Approximate values from a learned model for materials that may not exist (not first-principles results).

ordered Sr0.5Ca0.5P (No. 189), Si_P defect by ML-DD-RSH-CAM (remark: further charges may be stable) -> charge-state transition level (-/0) referenced to the VBM 0.77 eV
ordered Ge0.25Si0.75O2 (No. 154), Sb_Ge defect by ML-r2SCAN with HSE06 band edges (remark: further charges may be stable) -> charge-state transition level (-/0) referenced to the VBM 4.29 eV
ordered Cs0.5Rb0.5BiS2 (No. 182), P_S defect by ML-HSE06 (remark: further charges may be stable) -> charge-state transition level (-/0) referenced to the VBM 0.79 eV
ordered In0.5Al0.5Sb (No. 115), Rh_In defect by ML-HSE06 (remark: further charges may be stable) -> charge-state transition level (-/0) referenced to the VBM 0.53 eV
Na2Li15U3Se16 (No. 58), N_Se defect by ML-r2SCAN+rVV10 with HSE06 band edges (remark: further charges may be stable) -> charge-state transition level (-/0) referenced to the VBM 0.78 eV
wurtz-stannite Ag2CdGeS4, N_S defect by ML-r2SCAN with HSE06 band edges (remark: further charges may be stable) -> charge-state transition level (-/0) referenced to the VBM 0.73 eV
HgBAs2P (R3), C on As's site by ML-HSE06 (remark: further charges may be stable) -> charge-state transition level (-/0) referenced to the VBM 0.04 eV
Hf3Zr9As8O12 (Cmcm), Ir on Hf's site by ML-r2SCAN with HSE06 band edges (remark: further charges may be stable) -> charge-state transition level (-/0) referenced to the VBM 0.18 eV
Hf3GeO8 (P-43m), Al on Hf's site by ML-r2SCAN with HSE06 band edges (remark: further charges may be stable) -> charge-state transition level (-/0) referenced to the VBM 1.18 eV
CaAl2O(BO3)2 (R-3c), Li on Ca's site by ML-r2SCAN with HSE06 band edges (remark: further charges may be stable) -> charge-state transition level (-/0) referenced to the VBM 1.81 eV
pyrochlore indium germanate, Mg_In defect by ML-DD-RSH-CAM (remark: further charges may be stable) -> charge-state transition level (-/0) referenced to the VBM 1.61 eV
Ba4Nb2TeO12 (No. 160), W_Nb defect by ML-r2SCAN with HSE06 band edges (remark: further charges may be stable) -> charge-state transition level (-/0) referenced to the VBM 3.85 eV
Na2GaH5 (No. 5), V_H defect by ML-HSE06 (remark: further charges may be stable) -> charge-state transition level (-/0) referenced to the VBM 3.52 eV
ordered Mg0.8Cd0.2S (No. 119), Li_Mg defect by ML-HSE06 (remark: further charges may be stable) -> charge-state transition level (-/0) referenced to the VBM 0.77 eV
Rb10SbAs3ClF21 (No. 2), V_F defect by ML-DD-RSH-CAM (remark: further charges may be stable) -> charge-state transition level (-/0) referenced to the VBM 5.53 eV
Cs6NbVSe8 (No. 5), H_i defect by ML-r2SCAN+rVV10 with HSE06 band edges (remark: further charges may be stable) -> charge-state transition level (-/0) referenced to the VBM 1.81 eV
Ca4MgSi2N6 (No. 70), V_Mg defect by ML-HSE06 (remark: further charges may be stable) -> charge-state transition level (-/0) referenced to the VBM 0.61 eV
Ni2Pt5S8 (No. 81), Ni_S defect by ML-DD-RSH-CAM (remark: further charges may be stable) -> charge-state transition level (-/0) referenced to the VBM 0.74 eV
minrecordite (CaZn(CO3)2), In_Zn defect by ML-DD-RSH-CAM (remark: further charges may be stable) -> charge-state transition level (-/0) referenced to the VBM 6.88 eV
Ca2BiVO6 (Cmc21), Sn on Bi's site by ML-DD-RSH-CAM (remark: further charges may be stable) -> charge-state transition level (-/0) referenced to the VBM 3.06 eV
sodalite-type Mg4P6N12S, C_N defect by ML-r2SCAN with HSE06 band edges (remark: further charges may be stable) -> charge-state transition level (-/0) referenced to the VBM 2.71 eV
ordered Mg0.125Cd0.875O (No. 156), Mn_Cd defect by ML-r2SCAN with HSE06 band edges (remark: further charges may be stable) -> charge-state transition level (-/0) referenced to the VBM 2.23 eV
ordered Mg0.5Zn0.5Se (No. 156), Li_Mg defect by ML-r2SCAN+rVV10 with HSE06 band edges (remark: further charges may be stable) -> charge-state transition level (-/0) referenced to the VBM 0.54 eV
AgBiSCl2 (No. 63), O_Bi defect by ML-r2SCAN with HSE06 band edges (remark: further charges may be stable) -> charge-state transition level (-/0) referenced to the VBM 0.28 eV